Estimates for ideal, clean interfaces

Formula  Method  Remark  Result
Co (0001) on scheelite-structured CaMoO₄ (112)  surrogate r²SCAN+rVV10  this method failed a lab check: a work of adhesion's change between two substrates  separation work 0.87 J/m2
Y(0001) on TiSi2(010) (C49 structure)  surrogate r²SCAN+rVV10  this method has passed no lab check, and failed one on pairs that react  separation work 3.03 J/m2
film of fcc Au (111) on tetragonal Ta₂Si (101)  surrogate r²SCAN+rVV10  -  ideal work of separation (W_sep) 3.16 J/m2
C2/m CoGe(001) on P63/mmc Tb(10-10)  surrogate r²SCAN+rVV10  -  ideal work of separation (W_sep) 3.9 J/m2
film of B2 TiRe (110) on orthorhombic Rh₂S₃ (010)  surrogate r²SCAN+rVV10  this method failed a lab check: work of separation  ideal work of separation (W_sep) 4.05 J/m2
film of cubic DyH₂ (111) on cubic TaC (100)  surrogate r²SCAN+rVV10  -  ideal work of separation (W_sep) 2.07 J/m2
film of D022 NbGa₃ (001) on rock-salt HoS (100)  surrogate r²SCAN+rVV10  -  ideal work of separation (W_sep) 2.18 J/m2
P-3m1 Nd2O3(0001) on I4/mmm Tb2O2Te(101)  surrogate r²SCAN+rVV10  -  ideal work of separation (W_sep) 1.18 J/m2
film of fcc Pb (100) on cubic CuI (110)  surrogate r²SCAN+rVV10  this method failed a lab check: work of separation  ideal work of separation (W_sep) 0.31 J/m2
film of orthorhombic Ti₆Ge₅ (010) on orthorhombic ZrSi (010)  surrogate r²SCAN+rVV10  -  ideal work of separation (W_sep) 2.65 J/m2
film of NiAs-type RhTe (101̄0) on cubic Co₂MnGa (110)  surrogate r²SCAN+rVV10  -  ideal work of separation (W_sep) 2.28 J/m2
Pm-3m ScPt(110) on R-3m RbNdO2(0001)  surrogate r²SCAN+rVV10  this method failed a lab check: work of separation  ideal work of separation (W_sep) 0.42 J/m2
film of tetragonal Zr₅Te₄ (110) on cubic ScS (100)  surrogate r²SCAN+rVV10  -  ideal work of separation (W_sep) 0.98 J/m2
film of cubic ZrRu (111) on orthorhombic Pd₂B (010)  surrogate r²SCAN+rVV10  -  ideal work of separation (W_sep) 3.92 J/m2
film of hexagonal Ti (0001) on orthorhombic SrCaSi (100)  surrogate r²SCAN+rVV10  this method failed a lab check: work of separation  ideal work of separation (W_sep) 1.55 J/m2
film of hexagonal Sc₅Ge₃ (0001) on cubic AgBr (111)  surrogate r²SCAN+rVV10  this method failed a lab check: work of separation  ideal work of separation (W_sep) 2.05 J/m2
film of hexagonal Hf₂S (0001) on tetragonal CsAgO (110)  surrogate r²SCAN+rVV10  this method failed a lab check: work of separation  ideal work of separation (W_sep) 2.26 J/m2
film of trigonal PtSe₂ (0001) on fcc Al (111)  surrogate r²SCAN+rVV10  -  ideal work of separation (W_sep) 0.73 J/m2
film of fcc Rh (110) on tetragonal SnO₂ (110)  surrogate r²SCAN+rVV10  this method failed a lab check: work of separation  ideal work of separation (W_sep) 1.83 J/m2
film of hexagonal Nb₂GaC (0001) on orthorhombic HfTe₅ (010)  surrogate r²SCAN+rVV10  -  ideal work of separation (W_sep) 2.28 J/m2
P63/mmc Ti(0001) on Im-3m Cs(100)  surrogate r²SCAN+rVV10  -  ideal work of separation (W_sep) 0.91 J/m2
Cmcm TiSi2(010) on Cmc21 K2S3(010)  surrogate r²SCAN+rVV10  this method failed a lab check: work of separation  ideal work of separation (W_sep) 2.14 J/m2
Sr (001) on MnP-structured IrSi (011)  surrogate r²SCAN+rVV10  this method has passed no lab check, and failed one on pairs that react  separation work 2.24 J/m2
film of cubic YH₂ (110) on rhombohedral ZnSnF₆ (011̄2)  surrogate r²SCAN+rVV10  this method failed a lab check: work of separation  ideal work of separation (W_sep) 3.94 J/m2